Neither calculated nor measured, every value below is a machine-learned model's estimate of what the named method would find. Some random noise has been added.

Using ML-estimated HSE06, we find that the neutral-pair binding energy (positive when the pair is more stable than its separate neutral parts) for one platinum atom in place of a host W atom immediately neighbouring the silicon-on-W substitution in monolayer WSe2 is 1.6 eV.
For a system consisting of an extra molybdenum atom between lattice sites added to the vacancy-centred N3V cluster in Si-I (remark: all defects neutral), the ML-estimated HSE06 interstitial-to-cluster binding energy is 1.1 eV.
When the Pt_i defect at the Si (111) face beneath a layer of Zn (remark: an idealized interface) is treated with ML-estimated r²SCAN, the interface segregation energy (lowest-energy interface site minus semiconductor bulk site) is -1.99 eV.
ML-estimated HSE06 puts the pairing energy for neutral pair from neutral constituents (> 0 is attractive) for a Pd interstitial defect paired with Ge replacing Mo (Pd_i–Ge_Mo) in 2H-molybdenum disulfide (P63/mmc) at about 1.4 eV.
Note that the ML-estimated r2SCAN+rVV10 relaxed film-substrate work of separation for Ni2B (101) (CuAl2 structure) covered first with 0.50 ML of sulfur and then with Sn (100) (remark: this method has passed no lab check, and failed one on pairs that react) is 1.0 J m-2.
